# Neural-network predictions for real and hypothetical materials (not calculations)

Calculations on amorphous Te0.53Se0.32Sb0.09Si0.06 with an ML model of a learned potential yield a density ρ of 5.13 g/cm3.
With ML-hybrid DFT (HSE06), we obtain for rhombohedral AlWN3 (space group R-3) an estimated band gap of 2.37 eV.
With ML-r2SCAN+rVV10, we obtain for the interface between NiAl(110) and LaScO3(001) (remark: this method failed a lab check) a work of interfacial separation per unit area of 1.47 J m⁻².
With ML-hybrid DFT (HSE06), we obtain for hexagonal SnGe2O6 (space group P6_3/mcm) an ε_inf of 3.76.
Calculations on orthorhombic Rb2AsO3F (space group Pnma) with ML-hybrid DFT (HSE06) yield an ε_inf of 2.26.
Calculations on trigonal Li3Mn12Sn8Pt9 (space group P-3m1) with ML-DFT (r2SCAN) yield a resistivity ρ at 300 K of 35.1 micro-ohm cm.
Calculations on Te7Mo (space group Im-3m) with ML-DFT (r2SCAN) yield an average linear thermal expansivity at T = 300 K of 16.9 ppm/°C.
With ML-DFT (r2SCAN), we obtain for crystalline Tc3Mo on amorphous ZrO2 (remark: a learned potential made the glass; this method failed a lab check) a metal gate effective work function of 4.17 eV.
With ML-r2SCAN with HSE06 band edges, we obtain for the point defect O_F in orthorhombic Ba3Al2F12 (space group Pnnm) (remark: further charges may be stable) a (+1/0) thermodynamic transition level above the valence band edge of 1.38 eV.
Calculations on Cmcm ZrTe5(010) on Pnma NiSi(111) with ML-r2SCAN+rVV10 (remark: this method failed a lab check) yield an interface separation energy of 1.05 J m⁻².
Calculations on Fe0.79P0.17W0.04 glass with ML-DFT (r2SCAN) (remark: a learned potential made the glass) yield a density ρ of 7.84 g/cm3.
With ML-DFT (r2SCAN), we obtain for the (101) tetragonal Mn3FeCo4 surface (space group P4/mmm) a WF of 3.97 eV.
With ML-DFT (r2SCAN), we obtain for amorphous Si0.68Al0.23La0.09O1.84 (remark: a learned potential made the glass) an energy of formation of -3.03 eV per atom.
With ML-GW (G₀W₀@r2SCAN), we obtain for tetragonal SrYb2PdO5 (space group P4/mbm) an estimated band gap of 2.78 eV.
Calculations on the Ag2ZnSiO4(010) (Pc)/BaI2(101) (Pnma) heterointerface with ML-r2SCAN+rVV10 with HSE06 band edges yield a band offset VBM(film) − VBM(substrate) of -0.36 eV.
With ML-r2SCANh, we obtain for rhombohedral CoSnO3 (space group R-3) an estimated band gap of 2.17 eV.